Calculated results with some random noise added

At the approximate HSE06 level, one N atom in place of a host Ge atom with the F_i defect as its nearest neighbour in diamond-cubic Ge (Fd-3m) shows a binding energy when E_F lies at the conduction band's bottom of 0.52 eV.

According to approximate HSE06, a single Ca atom replacing Y paired with Al occupying one Y site at nearest-neighbour distance in C-type Y2O3 (remark: the host may rearrange around Al_Y–Ca_Y(+1)) has a complex binding energy for total charge +1 of 1.33 eV.

At the approximate HSE06 level, a Hf_Si substitution beside boron substituting for silicon in β-Si3N4 shows a neutral-state association energy of 0.53 eV.

According to approximate HSE06, the first-neighbour pair formed by an empty O lattice site and an empty O lattice site in wurtzite BeO has a binding energy (positive if they attract) (v_O(-1) + v_O(0) → v_O–v_O(-1)) of 0.46 eV.

At the approximate HSE06 level, substitutional Zr on the Sc site and substitutional N on the O site on neighbouring sites in bixbyite Sc2O3 shows a stabilization energy of the pair in N_O(+2) + Zr_Sc(+1) → N_O–Zr_Sc(+3) of -0.9 eV.

According to approximate HSE06, the La_Hf-Y_Hf pair in m-HfO2 (remark: the host may rearrange around La_Hf–Y_Hf(+1); a lower state of La_Hf–Y_Hf(+1) may be missing; the host may rearrange around La_Hf(+1)) has a complex binding energy, La_Hf(+1) + Y_Hf(0) → La_Hf–Y_Hf(+1) of 0.96 eV.

According to approximate HSE06, C occupying one O site immediately neighbouring Ga at a site normally held by Hf in Hf0.5Zr0.5O2 in hafnia's polar orthorhombic form, with Hf and Zr in alternate (001) planes has a complex binding energy, C_O(-2) + Ga_Hf(-1) → C_O–Ga_Hf(-3) of -0.11 eV.

At the approximate HSE06 level, the first-neighbour pair formed by C occupying one Si site and C on the Si sublattice in alpha-quartz SiO2 (remark: C_Si–C_Si(0) may not be converged) shows an energy released by the reaction C_Si(0) + C_Si(0) → C_Si–C_Si(0) of -0.43 eV.

At the approximate HSE06 level, a nearest-neighbor pair of a vacant P site and a N atom occupying a P site in zinc-blende InP (F-43m) shows a binding energy (positive if they attract) (Fermi level at mid-gap) of 0.53 eV.

At the approximate HSE06 level, a nearest-neighbor pair of a W atom occupying an In site and N in place of one O atom in InGaZnO4 (P2/m) (an ordered alloy) shows a neutral binding energy of 1.91 eV.

At the approximate HSE06 level, a complex of a single N vacancy and a vacancy on the B sublattice at nearest-neighbour separation in cubic BN (remark: v_N can rearrange into a lower defect) shows a fixed-charge binding energy for v_B(0) + v_N(+1) → v_B–v_N(+1) of 2.85 eV.

At the approximate HSE06 level, substitutional aluminum on the silicon sublattice next to an extra, interstitial fluorine atom in 4H-SiC shows a pair binding energy at total charge 0 of 1.18 eV.

According to approximate HSE06, the nearest-neighbour configuration of substitutional S on the Si site and Ga substituting for Si in silicon has a binding energy at E_F = the valence band's top of 1.56 eV.

At the approximate HSE06 level, a nearest-neighbor pair of oxygen replacing an arsenic atom and copper in place of one gallium atom in zinc-blende GaAs (F-43m) shows a reaction energy gain for Cu_Ga(-1) + O_As(+1) → Cu_Ga–O_As(0) of 1.13 eV.

At the approximate HSE06 level, F at a site normally held by O next to an empty O lattice site in monoclinic ZrO2 shows a binding energy (positive if they attract) (F_O(+1) + v_O(+2) → F_O–v_O(+3)) of -0.24 eV.

According to approximate HSE06, a nearest-neighbor pair of a N interstitial and As in place of one N atom in wurtzite GaN (P63mc) (remark: As_N–N_i(-1) is lower with its parts further apart) has an energy released by the reaction As_N(0) + N_i(-1) → As_N–N_i(-1) of -0.61 eV.